1. BaBi2O4 in R3c, (11-20) surface, from the bulk band edges: ML-HSE ionization potential 5.32 eV
2. cubic gadolinium oxide (110) with an orthorhombic SrCaGe (100) overlayer: ML-r²SCAN+rVV10 (remark: this method failed a lab check) ideal work of separation 1.36 J m⁻²